Estimates for ideal, clean interfaces

- Ag(111) on Sm2O2S(01-11): surrogate r2SCAN+rVV10 (remark: this method failed a lab check: work of separation) work of interfacial separation 0.7 J/m^2
- P6222 NbSi2(0001) on Fm-3m CaS(100): surrogate r2SCAN+rVV10 (remark: this method failed a lab check: work of separation) work of interfacial separation 1.18 J/m^2
- Imm2 Cu2SnTe3(010) on Fm-3m GeTe(111): surrogate r2SCAN+rVV10 (remark: this method failed a lab check: work of separation) work of interfacial separation 0.37 J/m^2
- P63/mmc Pr(0001) on C2/c Ba2ZnO3(001): surrogate r2SCAN+rVV10 (remark: this method failed a lab check: work of separation) work of interfacial separation 1.17 J/m^2
- HfSi(001) on Cs2PtC2(11-20): surrogate r2SCAN+rVV10 (remark: this method failed a lab check: work of separation) work of interfacial separation 1.03 J/m^2
- P63/mmc Ti2AlN(0001) on P42/nmc ZrO2(001): surrogate r2SCAN+rVV10 (remark: this method failed a lab check: work of separation) work of interfacial separation 3.32 J/m^2
- Cu2SnTe3(010) on BaAg2(112): surrogate r2SCAN+rVV10 work of interfacial separation 1.44 J/m^2
- Fm-3m RbCl(110) on F-43m BeTe(110): surrogate r2SCAN+rVV10 work of interfacial separation 0.19 J/m^2
- CdP2(100) on AlN(10-10): surrogate r2SCAN+rVV10 work of interfacial separation 1.56 J/m^2
- Im-3m Mo(110) on P63/mmc Sr(10-11): surrogate r2SCAN+rVV10 work of interfacial separation 2.14 J/m^2
- TaTe4(100) on rhombohedral InSe(0001): surrogate r2SCAN+rVV10 (remark: this method failed a lab check: work of separation) work of interfacial separation 0.24 J/m^2
- TaRu(110) on Be(10-10): surrogate r2SCAN+rVV10 work of interfacial separation 4.47 J/m^2
- SmRh(111) on GaPO4(0001): surrogate r2SCAN+rVV10 (remark: this method failed a lab check: work of separation) work of interfacial separation 3.25 J/m^2
- YZn(111) on TaS2(0001): surrogate r2SCAN+rVV10 work of interfacial separation 2.39 J/m^2
- CaHBr(001) on CaGe2O5(010): surrogate r2SCAN+rVV10 work of interfacial separation 0.39 J/m^2
- TiO2(100) (rutile structure) with an Al(001) overlayer: surrogate r2SCAN+rVV10 (remark: this method failed a lab check: a work of adhesion's change between two substrates) work of separation (WoS) 1.19 J/m^2
- CaZnF4(101) on CaBr2(110): surrogate r2SCAN+rVV10 work of interfacial separation 0.68 J/m^2
- Sb2Te(0001) on CaI2(0001): surrogate r2SCAN+rVV10 (remark: this method failed a lab check: work of separation) work of interfacial separation 0.2 J/m^2
- Mo2C(101) (ζ-Fe2N structure) with a K(110) overlayer: surrogate r2SCAN+rVV10 (remark: this method has passed no lab check, and failed one on pairs that react) work of separation (WoS) 1.03 J/m^2
- Y(0001) on B-ended MoB2(0001) (rhombohedral MoB2 structure): surrogate r2SCAN+rVV10 (remark: this method has passed no lab check, and failed one on pairs that react) work of separation (WoS) 4.48 J/m^2
- C2/c SnNb2O6(100) on R-3 MgTiO3(01-12): surrogate r2SCAN+rVV10 work of interfacial separation 0.67 J/m^2
- NbPd3(101) on monoclinic MoO2(10-1): surrogate r2SCAN+rVV10 work of interfacial separation 3.15 J/m^2
- C2/m TaSb2(20-1) on Pm-3m LuPd(100): surrogate r2SCAN+rVV10 work of interfacial separation 2.64 J/m^2
- TaB2(10-11) on Cu3Au(111): surrogate r2SCAN+rVV10 work of interfacial separation 2.71 J/m^2
- HfRu(110) on V5Si3(110): surrogate r2SCAN+rVV10 work of interfacial separation 4.42 J/m^2
- Mo(110) on Ta3N5(110): surrogate r2SCAN+rVV10 (remark: this method failed a lab check: work of separation) work of interfacial separation 2.92 J/m^2
- CuZn(110) on YTaO4(−111) (M′-fergusonite structure): surrogate r2SCAN+rVV10 (remark: this method failed a lab check: a work of adhesion's change between two substrates) work of separation (WoS) 0.68 J/m^2
- NiB(110) on LaN(100): surrogate r2SCAN+rVV10 (remark: this method failed a lab check: work of separation) work of interfacial separation 2.71 J/m^2
- hexagonal MoS2(0001) on Li2O(111): surrogate r2SCAN+rVV10 work of interfacial separation 0.39 J/m^2
- SmRh(110) on ScAl3(110): surrogate r2SCAN+rVV10 work of interfacial separation 2.76 J/m^2
- CaGeN2(001) on SmSF(001): surrogate r2SCAN+rVV10 work of interfacial separation 1.44 J/m^2
- Os(10-11) on PbS(100): surrogate r2SCAN+rVV10 (remark: this method failed a lab check: work of separation) work of interfacial separation 2.27 J/m^2